Machine-learning estimates, not calculations

A Ta–Mn defect pair (TaAl–MnAl) in sapphire (Al₂O₃) was studied in surrogate DFT-HSE06 (remark: shallow levels aren't counted), where its trap level Et − Ev (−1/−2) equals 7.3 eV.